Estimated by a model fitted to DFT

We ran surrogate HSE06 on a nearest-neighbor pair of a Cu_i interstitial and a Ti_Hf substitution in HfO2 (Pca21) (remark: shallow levels aren't counted) and found that its +2/+1 level relative to the VBM is 2.31 eV.